Estimates, from a fitted model

# ML-estimated melting point [K]; ML-estimated bulk modulus [GPa]
LaCu, 972 47
BiC2I3Cl6, 402 10
Cs3Li2Sb2I2Cl9, 658 14
monoclinic CrRuO3 (space group C2/c), 1819 210
Cs2Rb3Eu5Sn3S16, 1217 29
CuMnN3, 872 63
Y3Ge3Rh2, 1970 110
NiSn2F10, 961 29
HoTaSe4, 1618 47
Zn(MnO4)2, 640 27
CsF2, 582 19
ReO4, 423 16
Ba2Sb, 1494 28
ferric iodide, 619 13
Ag3BiS4, 868 45
tetragonal Hf0.56Zr0.44SiO4 (space group I4_1/amd), 2225 230